# Machine-learning estimates for known or invented materials

crystal & functional & remark & Schottky barrier Φ_n [eV] \\
\hline
fcc Ag(100)/rhombohedral CaCN₂(112̄0) interface & ML-r2SCAN+rVV10 with HSE06 band edges & this method failed a lab check & 2.8 \\
MoSi2-type TaNi₂(110)/monoclinic HfO₂(101̄) interface & ML-r2SCAN+rVV10 with HSE06 band edges & this method failed a lab check & 1.9 \\
I4/mmm Pt2Si(101) on I4/mmm Ba2ZrO4(001) & ML-r2SCAN+rVV10 with HSE06 band edges & this method failed a lab check & 2.2 \\
Pnma Ni2Si(100) on I-42m Cu2CdGeTe4(110) & ML-r2SCAN+rVV10 with HSE06 band edges & this method failed a lab check & 0.3 \\
cubic Ca(110)/cubic CaS(100) interface & ML-r2SCAN+rVV10 with HSE06 band edges & this method failed a lab check & 0.2 \\
tetragonal FePt(101)/monoclinic Nb₂O₅(100) interface & ML-r2SCAN+rVV10 with HSE06 band edges & this method failed a lab check & 0.5 \\
tetragonal TaP(101)/Sb₂TeS₂(0001) (R3m) interface & ML-r2SCAN+rVV10 with HSE06 band edges & this method failed a lab check & 0.0 \\
hexagonal La(0001)/wurtzite-derived Zn₂PN₃(100) interface & ML-r2SCAN+rVV10 with HSE06 band edges & this method failed a lab check & 1.9 \\